Properties predicted by machine learning for known or invented materials (not simulated directly).

Compound  Symmetry  Theory  Bare plasma frequency ω_pl [eV]
BiNiTeO₆  P-31c, No. 163  ML-r2SCAN+U  1.50
Cu₇Sn₃Te₇Se₃S₄  P2/c, No. 13  ML-r2SCAN+rVV10  1.88
Sc₄AuC₂P  P-6m2, No. 187  ML-r2SCAN meta-GGA  2.74
Zn₁₂Te₂Pt₃Rh₁₂Au  P1, No. 1  ML-r2SCAN meta-GGA  3.43
NaTa₄Sb₂  I4/mmm, No. 139  ML-r2SCAN+rVV10  3.53
Cr₂FeZnN  P4/mmm, No. 123  ML-r2SCAN meta-GGA  2.69
Sc₁₂Cu₁₀Ag₇Au₃  I222, No. 23  ML-r2SCAN meta-GGA  2.86
Ni2Ru2Rh  C2/m  ML-r2SCAN meta-GGA  4.48
LuNiRh  P2₁/m, No. 11  ML-r2SCAN meta-GGA  3.36
Sc₆RuZn  I4/mmm, No. 139  ML-r2SCAN meta-GGA  2.17
O₃Cu₂Al₉  Immm, No. 71  ML-r2SCAN meta-GGA  4.62
La₂Th₄Mn₃Ir₉  Pc, No. 7  ML-r2SCAN meta-GGA  1.97
La6ZnSn9Rh14  P2  ML-r2SCAN meta-GGA  2.38
La₂PtZn₃  Fmmm, No. 69  ML-r2SCAN meta-GGA  3.81
Co₂Fe₃Sn₂  R3m, No. 160  ML-r2SCAN meta-GGA  4.95
YCdAu₂  P4/mmm, No. 123  ML-r2SCAN meta-GGA  6.45